A fitted model's guesses (not simulated directly):

Sr8H2As4O (P1) | ML-r2SCAN+rVV10 | estimated band gap 1.76 eV